# Machine-learning estimates for real and hypothetical materials (not calculations)

At the ML-r2SCAN meta-GGA level, KRbU$_2$O$_7$ (C2/m) (at 300 K) shows a median phonon MFP for thermal transport of 3.60 nm.
At the ML-r2SCAN+U level, Ca$_2$NiFeSi$_4$O$_{12}$ (C2) (at 300 K) shows a median phonon MFP for thermal transport of 23.1 nm.
According to ML-r2SCAN meta-GGA, Na2CuO2 (Immm) (at 300 K) has a median phonon MFP for thermal transport of 20.6 nm.
At the ML-r2SCAN meta-GGA level, ordered GaBi$_2$I$_{0.6}$Br$_{0.4}$O$_4$ (P-1) (at 300 K) shows a median phonon MFP for thermal transport of 19.9 nm.
At the ML-r2SCAN meta-GGA level, CaCr$_3$Pt$_3$S$_3$O$_{24}$ (P2$_1$/m) (at 300 K) shows a median phonon MFP for thermal transport of 22.1 nm.
According to ML-r2SCAN meta-GGA, CaTcO$_3$ (Pnma) (at 300 K) has a median phonon MFP for thermal transport of 38 nm.
At the ML-r2SCAN meta-GGA level, Na2Mg8Zn7O16 (P2/m) (at 300 K) shows a median phonon MFP for thermal transport of 35.5 nm.
At the ML-r2SCAN meta-GGA level, Ba3Ca3Mn4O12 (I4/mmm) (at 300 K) shows a median phonon MFP for thermal transport of 25.0 nm.
According to ML-r2SCAN+U, Rb$_2$NaMnI$_4$ (P2$_1$/m) (at 300 K) has a median phonon MFP for thermal transport of 8.0 nm.
According to ML-r2SCAN meta-GGA, Al$_4$N$_2$S$_3$ (P2/m) (at 300 K) has a median phonon MFP for thermal transport of 62 nm.
At the ML-r2SCAN+U level, LiFeGeO$_4$ (Pc) (at 300 K) shows a median phonon MFP for thermal transport of 56 nm.
According to ML-r2SCAN+rVV10, In2TeS2 (I41md) (at 300 K) has a median phonon MFP for thermal transport of 53 nm.